These calculated values have been blurred a little, so none is exact.

Property: unrelaxed work of separation; system: amorphous SiO<sub>2</sub> with a PdTa overlayer (remark: a learned potential made the glass); approximate r2SCAN meta-GGA value: 0.76 J m⁻².
Within the approximate r²SCAN+rVV10 approximation, the unrelaxed work of separation W<sub>sep</sub> for ZrS<sub>2</sub> monolayer supported on Ca<sub>2</sub>N takes the value 2.54 J m⁻².
The value we adopt for the approximate r2SCAN meta-GGA unrelaxed work of separation of amorphous HfO<sub>2</sub> with a Ga overlayer (remark: a learned potential made the glass) is about 0.52 J m⁻².
Approximate r2SCAN meta-GGA unrelaxed work of separation for amorphous ZrO<sub>2</sub> with a crystalline Hf overlayer (remark: a learned potential made the glass): about 4.69 J m⁻².
Estimated unrelaxed work of separation W<sub>sep</sub> for monolayer MoTe2 on PdBi2 (approximate r²SCAN+rVV10): about 0.91 J m⁻².
The unrelaxed work of separation obtained with approximate r2SCAN meta-GGA for amorphous HfO<sub>2</sub> with a NiTi overlayer (remark: a learned potential made the glass) is about 3.44 J m⁻².
